Compound; Space group; System; Theory; Remark; Result
Sr2LaIn2GaC3; Pmm2; neutral C vacancy, C-rich; ML-r2SCAN+rVV10; -; defect formation energy 2.08 eV
C12H8CdN2O3S2; P-1; Ni replacing Cd; an ML model of the study of a defect (r2SCAN, against HSE06's band edges); further charges may be stable; defect's formation energy in mid-gap, under the growth that favours it 0.66 eV